Estimates for ideal, clean interfaces

{"formula": "monoclinic YTaO4 (010) covered by orthorhombic ZrPtGe (101)", "xc": "ML-r²SCAN+rVV10", "remark": "this method failed a lab check: work of separation", "work of separation [J/m²]": 1.08}
{"formula": "cubic VRh3 (100) covered by cubic ErMg (111)", "xc": "ML-r²SCAN+rVV10", "work of separation [J/m²]": 4.02}
{"formula": "hexagonal LaZn5 (0001) covered by hexagonal Pd2Si (11-21)", "xc": "ML-r²SCAN+rVV10", "work of separation [J/m²]": 2.77}
{"formula": "GaSe (0001) (P-6m2) covered by orthorhombic Pd3S (001)", "xc": "ML-r²SCAN+rVV10", "remark": "this method failed a lab check: work of separation", "work of separation [J/m²]": 0.86}